Crystal, Space group, Case, Theory, Remark, Result
Ba5Hf7Mg7Pt2, "R3m, rhombohedral", -, ML-r2SCAN, -, plasmonic quality −ε1/ε2 at 633 nm 0.2
Cs2Ni3S4, "P63/mmc, hexagonal", S-site O, ML-r²SCAN+rVV10 with HSE06 band edges, further charges may be stable, transition level below conduction band (+1/0) 2.2 eV
TeSN4, "C2/c, monoclinic", -, ML-r²SCAN+rVV10 shifted to the HSE06 gap, -, efficiency of an ideal solar cell 0.5 μm thick by direct absorption 10 %
Ru3Co4Si4, "I-43m, cubic", -, ML-r2SCAN, -, hydrostatic bulk modulus 236 GPa